Properties predicted by machine learning for possibly hypothetical materials (not calculations).

ML-r²SCAN gives the (11-20) surface of Ba₃SrAl₈C₈ (#148) an E_surf of 0.96 J m-2.

ML-r²SCAN gives the (010) surface of Co2ZnSiSe2S2 (Pmn21) an E_surf of 0.37 J m-2.

ML-r2SCAN+rVV10 gives the (111) surface of Ta3W (Fm-3m) an E_surf of 3.43 J m-2.

ML-r²SCAN gives the (001) surface of Sc3ZrH8 (Cmmm) an E_surf of 1.33 J m-2.

ML-r²SCAN gives the (110) surface of MgZr2Cu (P4/mmm) an E_surf of 1.50 J m-2.

ML-r²SCAN predicts that the (01-12) surface of GaTa₄Se₉ (#156) has an E_surf of 0.39 J m-2.

ML-r2SCAN+U gives the (30-1) surface of Mn₂Br₃F (#12) an E_surf of 0.18 J m-2.

ML-r2SCAN+rVV10 predicts that the (0001) surface of SrSb (P3) has an E_surf of 0.69 J m-2.